Surrogate-model predictions (not calculations)

ML-r2SCAN+rVV10 run on Cmcm NiB(111) on Imma BaAg2(011) (remark: this method failed a lab check) finished: W_sep = 1.82 J/m2
ML-r²SCAN run on Ga11AgY (C2/m, no. 12) finished: ωp = 6.14 eV
ML-r2SCAN+rVV10 run on Pnma CoB(001) on Pnma IrGe(001) (remark: this method failed a lab check) finished: W_sep = 3.28 J/m2
ML-HSE06 run on zinc metastannate (R-3, no. 148), hydrogen at an interstitial site (H_i) (remark: further charges may be stable) finished: (+1/0) thermodynamic transition level above the valence band edge = 3.36 eV
ML-r2SCAN+rVV10 run on CoSi2(111) contact to HfSe2 monolayer finished: rigid work of separation = 0.53 J/m2
ML-r2SCAN+rVV10 with HSE06 band edges run on Li(110) in contact with zircon-structured YPO4(100) finished: electron barrier height = 2.16 eV
ML-r2SCAN with HSE06 band edges run on Ti2SrO5 (Pnma, no. 62), strontium self-interstitial (Sr_i), optimal growth conditions for forming the defect (remark: further charges may be stable) finished: formation energy with the Fermi level at midgap = 0.46 eV
ML-r²SCAN run on ZrPtAuZn (F-43m), (311) surface finished: surface energy σ = 1.40 J/m2
ML-r²SCAN run on Au5Rh6Pd24 (C2/m, no. 12) finished: ωp = 4.41 eV
ML-r2SCAN+rVV10 with HSE06 band edges run on Mg(10-11) (P63/mmc)/KSmS2(10-14) (R-3m) interface (remark: this method failed a lab check; 4f levels left out) finished: electron barrier height = 0.44 eV
ML-r²SCAN run on a-Al2O3 covered by MgCu (remark: a learned potential made the glass; this method failed a lab check) finished: effective work function = 3.44 eV
ML-r2SCAN+U+rVV10 run on NiSc2Cs4Cl12 (R-3m, no. 166) (remark: without LO-TO splitting) finished: highest optical phonon frequency at Γ = 344 1/cm